Machine-learning estimates for possibly hypothetical materials (not simulated directly)

AuGa4Se7 (Pmn21) by ML-r2SCAN+rVV10 => optical dielectric constant (real part, 633 nm) 6
NaCd4SbP2 (R-3m) by ML-r2SCAN+rVV10 => optical dielectric constant (real part, 633 nm) 16
RhPtSi (F-43m, #216) by ML-r2SCAN => optical dielectric constant (real part, 633 nm) -5
CoNi2Cu4 (R-3m, #166) by ML-r2SCAN => optical dielectric constant (real part, 633 nm) -12
ZrRhIrIn (I-4m2) by ML-r2SCAN => optical dielectric constant (real part, 633 nm) 11
Pd6Cu2Si (P42/mnm, #136) by ML-r2SCAN => optical dielectric constant (real part, 633 nm) -9
Ag3Pd12Sn (P4/mmm, #123) by ML-r2SCAN => optical dielectric constant (real part, 633 nm) -10
Pd2Zn6V (C2/m) by ML-r2SCAN => optical dielectric constant (real part, 633 nm) -6
AlGaCu2SiGe (P-3m1, #164) by ML-r2SCAN => optical dielectric constant (real part, 633 nm) -2
Pt2NiGa (P4/mmm, #123) by ML-r2SCAN => optical dielectric constant (real part, 633 nm) 0
La6Pr2Ni3As2 (Pm, #6) by ML-r2SCAN => optical dielectric constant (real part, 633 nm) 0
Ca2NiMgSi2 (P-4m2, #115) by ML-r2SCAN => optical dielectric constant (real part, 633 nm) 4
BaPd4Ga6 (P-6m2, #187) by ML-r2SCAN => optical dielectric constant (real part, 633 nm) -14
SiBi2 (Fm-3m, #225) by ML-r2SCAN+rVV10 => optical dielectric constant (real part, 633 nm) -5
SrPd11Zn (C2/m, #12) by ML-r2SCAN => optical dielectric constant (real part, 633 nm) -7
Zr2Ni2Rh4Si (I4/mmm) by ML-r2SCAN => optical dielectric constant (real part, 633 nm) 8
Sc2Mn2Ge2C (C2/m, #12) by ML-r2SCAN => optical dielectric constant (real part, 633 nm) 5
La3InGaGe2 (Imm2, #44) by ML-r2SCAN => optical dielectric constant (real part, 633 nm) 7
CaYCe2S4 (P2/m, #10) by ML-r2SCAN => optical dielectric constant (real part, 633 nm) -2
Y2MgScAs4Pt2 (Pmmn) by ML-r2SCAN => optical dielectric constant (real part, 633 nm) 8
N9Mn2 (C2/m, #12) by ML-r2SCAN => optical dielectric constant (real part, 633 nm) 4
Sc2BaMn (P4/mmm) by ML-r2SCAN => optical dielectric constant (real part, 633 nm) -3
CoNiPt (Ama2, #40) by ML-r2SCAN => optical dielectric constant (real part, 633 nm) -13
CaNi6In6 (Immm, #71) by ML-r2SCAN => optical dielectric constant (real part, 633 nm) -4